Estimates, from a fitted model

ML-estimated band gap [eV]
MgSO3 is 6.81
VS0.85Te0.15 is 0.12
PtFe2Pr6O8 is 1.11
Be0.99Hg0.01Cl2 is 7.57
Cs2GeI6 is 1.27
ZnErCsS3 is 3.33
CrCo3S6 is 0.24
NbScH2O5 is 4.25
Al0.67B0.33N is 5.95
monoclinic AsBiSe2O8 (P2_1/c) is 3.69
CdI6Rb4 is 4.11
NdBSb2S8 is 1.99
InGe2SbTe4Se3 is 0.76
K2Te4Sn2Hg3Se2 is 1.18
CsSnI4 is 1.76
Lu2EuS4 is 1.89